Calculated results with some random noise added

A Cu dopant on a Zn site complexed with a N dopant on an O site in wurtzite ZnO (P6$_{3}$mc) was studied in approximate HSE06, where its ε(0/2+) − E$_{v}$ equals 0.36 eV. Within approximate HSE06, a C dopant on an O site complexed with a Ta dopant on a Hf site in HfO$_{2}$ (Pca2$_{1}$) (remark: some electrons of C_O–Ta_Hf(-7) may be the host's own; C_O–Ta_Hf(-7) may not be converged; some electrons of Ta_Hf(-5) may be the host's own; Ta_Hf(-5) may not be converged) is found to have a binding energy of the complex (> 0 is attractive) for C$_{\mathrm{O}}^{2-}$ + Ta$_{\mathrm{Hf}}^{5-}$ ⇌ (C$_{\mathrm{O}}$–Ta$_{\mathrm{Hf}}$)$^{7-}$ of -1.04 eV.